Surrogate-model predictions

surrogate HSE06 gives a nearest-neighbor pair of substitutional Li on the Ce sublattice and a C atom occupying a Ce site in fluorite CeO2 a binding energy of the neutral pair of 1.28 eV.
ML-predicted HSE06 gives the nearest-neighbour configuration of an interstitial Ni atom and Al substituting for Hf in polar orthorhombic HfO2 an energy lowering upon pairing, Al_Hf(-1) + Ni_i(+3) → Al_Hf–Ni_i(+2) of 1.82 eV.
ML-estimated HSE06 gives the Ag_Zr-Ge_Hf complex in HfZrO4 (Pc) (an ordered alloy) a stabilization energy of the pair in Ag_Zr(-1) + Ge_Hf(0) → Ag_Zr–Ge_Hf(-1) of 0.59 eV.
ML-estimated HSE06 predicts that the F interstitial directly beside substitutional Li on the Ga site in zinc-blende GaAs has a binding energy evaluated at the valence band's top of 1.15 eV.